Estimates, from a fitted model

# ML-estimated energy of formation [eV per atom]; ML-estimated thermal conductivity [W/mK]
Y2SeTe | -1.86 11
DyHBr4 | -1.57 0.9
Ti0.2Sn0.8O2 | -2.20 16
B4Au5 | 0.21 25
EuBiSiO5 | -2.78 3.0
Li2SO3 | -2.01 2.5
Cd3SeO6 | -1.24 2.8
Cs3FeF6 | -2.89 1.1
YSb5.586Bi0.114 | -0.37 7.6
trigonal Si7Ge5 (P-3m1) | -0.05 55
CoCu7 | 0.05 120
ZnNb2F12 | -3.09 1.4
Pnma PdFeO3 | -1.11 7.7
Nd2MnBr2CO5 | -2.63 1.4
CH4As2O | -0.22 2.1
Ca2Sc2SiO7 | -3.63 3.3